# Values estimated by a neural network for real and hypothetical materials

[ML-DFT-r2SCAN] manganese indium magnesium nitride (MnIn2MgN) (P4/mmm): permittivity at 633 nm (ε2) = 21.4